amorphous SiO2/HfO2 with a mixed-oxide dipole layer (75% Te, 25% Ti)
functional: ML-r²SCAN
remark: a learned potential made the glass; this method failed a lab check; the HfO2 is largely crystalline
gate threshold voltage shift: -0.78 V

CsCr2OsO6 (P63/mcm)
functional: ML-r2SCAN+U
hole eff. mass: 5 m0

Fr2AlF5·H2O (Cmcm)
functional: ML-r²SCAN
total (electronic + ionic) dielectric constant: 7

BaNdAlTiO6 (F-43m)
functional: ML-HSE06
remark: 4f levels left out
predicted band-gap energy: 4.3 eV

Sc4AuGa3 (P63/m)
functional: ML-r2SCAN+rVV10
bulk modulus K: 89 GPa

I4122 CdAs2(100) on Fd-3m Si(111)
functional: ML-r2SCAN+rVV10
remark: this method failed a lab check
work of separation (WoS): 1.7 J m⁻²

NaSi5Se6 (C2/m)
functional: ML-r2SCAN+rVV10
predicted band-gap energy: 0.0 eV

trigonal SrZn2As2(0001)/cubic TiC(100) interface
functional: ML-r2SCAN+rVV10
remark: this method failed a lab check
work of separation (WoS): 1.2 J m⁻²